Estimates, from a fitted model

# ML-estimated band gap energy [eV]; ML-estimated Debye temperature θ_D [kelvin]; ML-estimated room-temperature thermal conductivity [W/m·K]; ML-estimated formation enthalpy [eV/atom]; ML-estimated static dielectric constant
RbTbAs4O12: 4.51 347 2.6 -1.97 8.0
Os0.9Tm0.1Se2: 0.93 260 3.1 -0.48 19
Na2Ga2SiSe6: 2.90 197 1.0 -0.93 9
K0.6Rb0.4EuPSe4: 1.92 162 0.9 -1.18 9
Ba3Dy2As4S16: 2.49 228 0.9 -1.17 11
Sr3Gd2(AsO4)4: 4.89 368 1.9 -2.62 12
CoNa4(ClO)2: 3.05 309 1.9 -1.79 6.8
RbSbTe1.94S0.06: 0.53 141 0.50 -0.57 26
GdTeI: 2.10 147 1.2 -1.60 11
Cu2GeS2.68Se0.32: 1.54 313 1.3 -0.37 12
Nd0.6Pr0.4BO3: 5.77 458 2.2 -3.37 14
Nd4N3O4: 1.69 384 3.4 -2.62 23
InO6Bi0.1Sb0.9Sr2: 3.67 448 2.9 -2.48 16
K2Hg3(SnTe4)2: 1.02 120 0.39 -0.43 15
Al4GeC4: 2.25 722 11 -0.15 14
NdFeSe3: 0.59 233 1.1 -1.29 22
CsV(CuTe2)2: 0.71 148 1.0 -0.49 10
Cd0.05In0.94Se0.06As0.95: 0.58 234 6.6 -0.29 15
Ca3B2As4: 1.37 296 4.1 -0.72 14
Li0.2Zn0.8Ga0.2Ge1.8N3: 3.20 583 13 -0.42 10
AlTe0.9Se0.1: 2.00 218 3.0 -0.54 12
SnTeO: 0.90 193 3.1 -0.92 19
NaGa0.6Al0.4Ge3Se8: 2.32 194 0.70 -0.59 10
CsFe1.84Ti0.16Se3: 0.60 170 1.2 -0.82 12
BaLaTlS3: 2.67 199 0.8 -1.92 18
Cs2BaSnO4: 3.99 219 1.2 -2.16 11
AlIn0.7Bi0.3Cl6: 3.87 162 0.64 -1.50 6.0
CuGeTe2: 0.63 213 3.8 -0.13 15
TaTl3Se4: 1.75 104 0.34 -0.59 17
Cu0.1Zn0.9Fe2S4: 0.63 333 4.5 -0.65 16
Ba3Bi2Fe0.2V0.8O9: 1.76 282 1.1 -2.38 25
K3Cr2Sb3S12: 1.38 214 1.0 -0.74 13